Estimated by a model fitted to DFT

compound  space group  case  method  remark  result
α-quartz GeO2  P3121  C at an interstitial site in the first coordination shell of Si on the Ge sublattice  ML-estimated HSE06  shallow levels aren't counted  (+2/+1) level measured from the valence band maximum 3.14 eV
zinc-blende InP  -  substitutional S on the P site immediately neighbouring Ga at a site normally held by P  surrogate HSE06  -  stabilization energy of the pair in Ga_P(0) + S_P(+1) → Ga_P–S_P(+1) 0.18 eV
rutile TiO2  P42/mnm  complex of Al in place of one Ti atom and Re in place of one Ti atom  estimated HSE06  -  binding energy (positive if they attract) (Al_Ti(-1) + Re_Ti(-1) → Al_Ti–Re_Ti(-2)) 0.03 eV
cubic Sc2O3  -  complex of C at a site normally held by Sc and a single Nb atom replacing Sc at nearest-neighbour separation  ML-HSE06  -  binding energy in the neutral charge state 1.91 eV
GaN  P63mc  arsenic migration by the interstitial mechanism, wurtzite, charge +1  ML-r2SCAN  -  diffusion barrier 1.14 eV
zinc-blende SiC  -  Te on the Si site beside substitutional N on the Si sublattice  estimated HSE06  shallow levels aren't counted  +3/+2 level, VBM-referenced 0.91 eV
2H-MoS2  P63/mmc  Ba_Mo-Se_S complex  surrogate HSE06  -  energy lowering upon pairing, Ba_Mo(-2) + Se_S(0) → Ba_Mo–Se_S(-2) -0.09 eV
wurtzite AlN  -  Be on Al's site next to Fe on Al's site  surrogate HSE06  -  complex binding energy with E_F at mid-gap 0.11 eV
HfZrO4  Pc  complex of Al replacing a Hf atom and a Ca_Hf substitution, an ordered alloy  ML-HSE06  -  binding energy (positive if they attract) (Al_Hf(0) + Ca_Hf(0) → Al_Hf–Ca_Hf(0)) 1.23 eV
zinc-blende SiGe  -  Y at a Si site beside a P_Si substitution, an ordered alloy  surrogate HSE06  shallow levels aren't counted  distance of the +1/0 level below the conduction band 1.1 eV
low quartz (SiO2)  -  Br_O-Hf_Si complex  ML-predicted HSE06  -  binding energy at E_F = the valence band's top 0.94 eV
alpha-Al2O3  R-3c  1NN complex of substitutional Mg on the Al site with one Mg atom in place of a host Al atom  ML-predicted HSE06  shallow levels aren't counted  transition level above valence band (+1/0) 0.33 eV